Task: estimate the ML-DFT (r2SCAN) result for the (110) surface plane of Hf₂TiO₆ in C2/m.
Answer: surface energy per unit area 1.0 J m-2

Q: What does ML-r2SCAN+rVV10 give for Pnma SrSnO3(010) on P21/c La2SiO5(10-1) (remark: this method failed a lab check)?
A: The work of separation (WoS) is 1.6 J m-2.

Task: estimate the ML-r2SCAN+rVV10 result for Te₄H₈AgNO₄S₂ in P2₁/c.
Answer: hole eff. mass 1.4 m_e

Task: estimate the ML-r2SCAN and HSE06 result for Ra3MgCr2O9 in P63/mmc.
Answer: static relative permittivity 20

Q: What does ML-DFT (r2SCAN) give for V(O)× in Y₂GeO₄Se in Pbcm (O-rich)?
A: The defect formation energy is 4.3 eV.

Q: What does ML-DFT (r2SCAN) give for Hf2Zr3Al7Pd8 in P63/mmc?
A: The G-modulus is 70 GPa.

Q: What does ML-DFT (r2SCAN) give for BaSr₂Ti₂H₁₄ in P2₁ (remark: without LO-TO splitting)?
A: The highest phonon wavenumber at q = 0 (without LO–TO splitting) is 1625 cm-1.

Q: What does ML-r2SCAN+rVV10 with HSE06 band edges give for tellurium trioxide (112̄0) with a LiTl(100) overlayer (remark: this method failed a lab check)?
A: The φ_Bn is -0.4 eV.

Task: estimate the ML-DFT (r2SCAN) result for amorphous Si₀.₆₈Y₀.₂₇Al₀.₀₅O₁.₈₄ (remark: a learned potential made the glass).
Answer: formation energy E_f -3.2 eV atom⁻¹

Q: What does an ML model of the study of a defect (r2SCAN, against HSE06's band edges) give for Alᵢ in α-BiTaO₄ (remark: further charges may be stable)?
A: The E_form (mid-gap Fermi level, growth conditions favoring the defect) is 0.3 eV.

Q: What does an ML model of a learned potential give for amorphous S₀.₆₇As₀.₂₄Ga₀.₀₉?
A: The mass density is 2.9 g/cm^3.

Q: What does ML-r2SCAN+D4 give for the (101̄) surface plane of CuCrZrS₄ in P2?
A: The surface energy per unit area is 0.6 J m-2.

Q: What does ML-DFT (r2SCAN) give for Ti₁₆Mn₁₅Mo₅W₄ in P4/m?
A: The plasma energy ħω_p is 2.6 eV.

Task: estimate the ML-hybrid DFT (HSE06) result for the (010) surface plane of Ca₃As₄ in Fdd2 (from the bulk band edges).
Answer: ionization potential (IP) 4.1 eV

Task: estimate the ML-r2SCAN+D4 result for the (101̄1) surface plane of Sc₇RhCl₁₂ in R3̄.
Answer: ionization potential (IP) 3.9 eV

Q: What does ML-r2SCAN+rVV10 give for the (001) surface of C10H14FN5O5 in P21?
A: The surface energy per unit area is 0.2 J m-2.